Estimates, from a fitted model

For each compound: ML-estimated lattice thermal conductivity [W m⁻¹ K⁻¹]; ML-estimated bulk modulus [GPa]; ML-estimated average volume per atom [Å³]; ML-estimated Debye characteristic temperature [K]; ML-estimated formation enthalpy [eV per atom]
SrMn2Pd2: 3.3, 73, 20.0, 230, -0.43
CeSr4Sb12: 0.69, 39.1, 30.9, 190, -0.69
LiNdS2: 2.0, 51, 21.5, 310, -2.06
CsZn2Se2: 1.1, 27.3, 27.8, 190, -1.02
Ce0.91Fe4Bi0.9576Sb11.0124: 1.3, 88, 22.5, 280, -0.22
Tl0.99Hf0.018Zr0.002Te: 0.38, 23.8, 32.5, 120, -0.26
GeIn2Te4: 0.67, 25.4, 33.1, 160, -0.31
Si2HfCd: 6.7, 113, 17.35, 370, -0.39
Ba0.92Fe4As0.3612Sb11.6788: 1.8, 90, 22.8, 290, -0.21
GdPtSn: 3.2, 115, 21.8, 240, -1.09
Ni3Al2S2: 4.0, 107, 13.86, 370, -0.68
Cd0.02Ga0.98Sb0.95Te0.05: 10, 56, 28.7, 260, -0.22
FeSb2Se: 2.9, 64, 22.0, 250, -0.25
Sr0.985Mn0.015S: 8, 57, 27.1, 320, -2.43
W2Te3: 3.6, 39.1, 25.0, 140, -0.16
TbMg4Ba2Sb5: 2.0, 38.5, 31.0, 240, -0.91
TlGa0.8In0.2P2Se6: 0.59, 23.6, 26.5, 160, -0.37
InGaTe3: 1.1, 27.8, 33.1, 170, -0.48
SnS0.85O0.15: 1.0, 33.2, 24.0, 220, -0.61
TmAuPb: 3.3, 89, 25.0, 200, -0.71
Ca5In2P6: 2.3, 56, 23.5, 340, -1.05
Fe0.8CoSn0.95Ge0.05: 3.2, 143, 14.63, 330, -0.07
CaNi2N2: 12, 128, 11.60, 470, -0.48
Ca2Ni7As4: 3.7, 117, 14.91, 340, -0.59
MnP4Ru6: 4.4, 227, 13.14, 380, -0.56
Co2Ge3S3: 14, 120, 16.21, 450, -0.43
Sr3La3(Ni3O7)2: 4.6, 126, 12.56, 400, -2.38
Sb6RuRh: 2.4, 95, 23.8, 250, -0.29
Sn0.03Pb0.97Se0.89S0.11: 1.2, 51, 28.4, 170, -0.49
Eu3Cd6As8P2: 1.1, 55, 24.2, 210, -0.58
In0.98P0.02: 0.9, 40.8, 26.2, 120, -0.04
CeNi0.736Co0.064Bi2: 1.4, 71, 25.8, 180, -0.63